# Approximate values from a learned model for known or invented materials

Compound, Space group, Functional, Remark, Result
monolayer BiOBr on Rh(100), -, ML-r2SCAN+rVV10, -, unrelaxed work of separation W_sep 0.76 J/m²
orthorhombic Sc₂Al₃(100), Fdd2, ML-r²SCAN, -, E_surf 1.44 J/m²
a-HfSiO₄ covered by ReMo, -, ML-r²SCAN, a learned potential made the glass; this method failed a lab check, eWF 4.20 eV
quartz-type AlAsO₄(0001) deposited on orthorhombic YF₃(111), -, ML-r2SCAN+rVV10 with HSE06 band edges, -, valence-band edge of AlAsO₄ above that of YF₃ 1.63 eV